ML-r2SCAN+rVV10 with HSE06 band edges predicts that the MgAs4(100)/Cu2ZnGeSe4(001) interface has a valence offset (film less substrate) of 0.05 eV.

ML-r2SCAN with hybrid band edges predicts that the GaN–a-Lu0.6Tb0.4O0.91N0.39 interface (remark: a learned potential made the glass; this method failed a lab check; 4f levels left out) has an electron barrier of 0.83 eV.

ML-BEEF-vdW, on RPBE's structures predicts that a (21-34) slab of CoTe in R-3m has an adsorption energy of OOH by BEEF-vdW of 4.12 eV.

ML-r2SCAN predicts that SrO2 in P6_222 has a hole mass of 3.5 m_e.

ML-HSE06 predicts that amorphous Si81Ta11Al8 oxide (remark: a learned potential made the glass) has a predicted gap with tail states of 5.33 eV.

ML-r2SCAN gives Li2PuGe2 in I4/mmm a shear modulus of 41.6 GPa.

an ML model of a dielectric-dependent hybrid + SOC predicts that KTa0.25Nb0.75O3/Ca0.5Pb0.5Zr0.5Sn0.5O3 on PbSnO3(001) (remark: this method failed a lab check) has an electron barrier from the first layer into the second of 2.15 eV.

ML-r2SCAN+rVV10 predicts that Gd5Y6BSb2Te20 in F-43m has a mean electron effective mass of 0.58 electron masses.

ML-HSE06 gives TiSnS3 in P-1 a predicted band gap of 0.73 eV.

ML-r2SCAN with hybrid band edges predicts that the GaN–a-Hf0.7Al0.3O1.85 interface (remark: a learned potential made the glass; this method failed a lab check) has an electron barrier of 2.11 eV.

ML-r2SCAN+rVV10 gives the Mg-terminated KMgF3(001)–Sr(001) interface (remark: this method failed a lab check) a work of separation of 0.50 J/m².

ML-r2SCAN+rVV10 with HSE06 band edges gives the CaWO4(001)–Ce(001) interface an electron barrier of 0.83 eV.